Learned estimates of DFT results for known or invented materials (not calculations):

A fluorine dopant on a sulfur site in BeS [F-43m] was studied in an ML model of the study of a defect (r2SCAN, against HSE06's band edges, with one trapped carrier's self-interaction removed) (remark: further charges may be stable), where its defect formation enthalpy at mid-gap EF under the growth conditions most favourable to the defect equals 1.46 eV.
a TiSi contact on SiGe (110) was studied in ML-r2SCAN with HSE06 band edges (remark: this method failed a lab check), where its barrier height ΦBn equals 0.61 eV.
Within ML-DFT (r2SCAN), InGaMoO6 [P-31c] (at 300 K) is found to have a lattice thermal conductivity without isotope scattering of 4.8 W/(m K).
Ru (10-11) grown on MgAg (100), coincidence cell 3 was studied in ML-r2SCAN+rVV10 (remark: this method failed a lab check), where its ideal work of separation equals 3.12 J m-2.
Within ML-hybrid DFT (HSE06), a selenium dopant on an arsenic site in As₂Mg₂Sr [P-3m1] (remark: further charges may be stable) is found to have a (+1/0) thermodynamic transition level above the valence band edge of 1.95 eV.
Within ML-DFT (r2SCAN), a neutral beryllium monovacancy in Be₄S₃Te [I-42m] (Be-rich limit) is found to have a formation energy E_f of 3.70 eV.
the N impurity in Rh at T = 750 K was studied in ML-DFT (r2SCAN), where its ΔG_seg at grain boundaries equals -0.87 eV.
Within ML-DFT (r2SCAN), AsO₆ScTi [P-31c] is found to have an effective mass of holes of 3.15 m0.
Within ML-hybrid DFT (HSE06), La₆O₂₀P₄Sr [P-1] (remark: without LO-TO splitting) is found to have a top zone-centre optical mode of 1101 cm^-1.
BaF₅Y [P2₁/m] was studied in ML-DFT (r2SCAN), where its effective mass of holes equals 7.8 m0.
Within ML-r2SCAN+rVV10, KF (100) grown on InGaAs₂ (100) [zincblende (110)] (remark: this method failed a lab check) is found to have an ideal work of separation of 0.27 J m-2.
Within ML-G0W0 with spin-orbit coupling, O₃Rb₃SV [P2₁/m] is found to have an estimated band gap Eg of 5.53 eV.